Rough figures, taken from calculations and perturbed at random

approximate HSE06 run on wurtzite GaN in P63mc, complex of interstitial H and O substituting for N at nearest-neighbour separation finished: transition level above valence band (+2/0) = 1.97 eV
approximate HSE06 run on α-quartz SiO2 in P3221, N on O's site next to interstitial Na finished: thermodynamic charge transition level (+1/0) from the valence band = 2.97 eV
approximate HSE06 run on hexagonal La2O3, nearest-neighbour pair of one N atom in place of a host O atom and substitutional Zr on the La site finished: transition level above valence band (+3/0) = 2.55 eV
approximate HSE06 run on HfZrO4 in Pc, Mg at a Hf site beside a C_O substitution, an ordered alloy (remark: the host may rearrange around C_O–Mg_Hf(+4); C_O–Mg_Hf(+4) may not be converged) finished: transition level above valence band (+4/+2) = 2.1 eV
approximate HSE06 run on 4H-SiC, Be replacing a Si atom next to an extra, interstitial F atom (remark: Be_Si–F_i can rearrange into a lower defect) finished: location of ε(-1/-3) above the valence band edge = 2.58 eV
approximate HSE06 run on alpha-Al2O3, beryllium replacing an aluminum atom finished: ε(+1/0) above the valence band maximum = 0.61 eV
approximate HSE06 run on rutile SnO2, nearest-neighbour configuration of the Al_Sn substitutional defect and a single O vacancy (remark: at or just beyond a band edge in HSE06) finished: (+1/0) level measured from the valence band maximum = 2.85 eV
approximate HSE06 run on wurtzite AlN, Zn on Al's site next to interstitial H finished: 0/-2 thermodynamic level (from VBM) = 4.3 eV
approximate HSE06 run on ferroelectric orthorhombic HfO2, vacancy on the hafnium site (remark: v_Hf(0) can rearrange into a lower defect; the host may rearrange around v_Hf(0); the host may rearrange around v_Hf(-1); v_Hf can rearrange into a lower defect) finished: 0/-1 level relative to the VBM = 2.05 eV
approximate HSE06 run on β-Ga2O3, C occupying one O site and one Zn atom in place of a host Ga atom on neighbouring sites (remark: the host may rearrange around C_O–Zn_Ga(+5); C_O–Zn_Ga(+5) may not be converged) finished: thermodynamic +5/+3 level above the valence band = 2.15 eV
approximate HSE06 run on 2H-MoS2, N on S's site next to a vacancy of Mo (remark: N_S–v_Mo(-1) can rearrange into a lower defect; N_S–v_Mo can rearrange into a lower defect) finished: 0/-1 thermodynamic level (from VBM) = 0.33 eV
approximate HSE06 run on crystalline InGaZnO4, with Ga and Zn ordered in rows, O atom at an interstitial site finished: position of the +1/0 level above the VBM = 0.32 eV
approximate HSE06 run on monoclinic ZrO2, complex of Nb at a site normally held by Zr and N substituting for O at nearest-neighbour separation (remark: N_O–Nb_Zr(+5) may not be converged) finished: location of ε(+5/+3) above the valence band edge = 1.17 eV
approximate HSE06 run on bulk 2H-WSe2, interstitial H atom in the first coordination shell of a vacant W site (remark: at or just beyond a band edge in HSE06) finished: ε(-2/-3) referenced to the valence band edge = 2.07 eV
approximate HSE06 run on HfSiO4 in I41/amd, Al_Si-F_O complex (remark: Al_Si–F_O(-2) has rearranged away from the named sites; the host may rearrange around Al_Si–F_O(-2)) finished: 0/-2 charge-state transition energy above the VBM = 6.85 eV
approximate HSE06 run on cuprite Cu2O, Mg-on-Cu substitution and substitutional Cl on the O site on neighbouring sites (remark: Cl_O–Mg_Cu can rearrange into a lower defect) finished: thermodynamic +2/+1 level above the valence band = 0.94 eV
approximate HSE06 run on cubic diamond (C), O_C substitution paired with an O atom occupying a C site finished: ε(+2/+1) referenced to the valence band edge = 1.26 eV
approximate HSE06 run on zinc-blende GaAs in F-43m, Mg on Ga's site next to a vacancy of Ga (remark: Mg_Ga–v_Ga(0) can rearrange into a lower defect; the host may rearrange around Mg_Ga–v_Ga(0); Mg_Ga–v_Ga can rearrange into a lower defect) finished: energy of the 0/-2 transition above the valence band top = 0.69 eV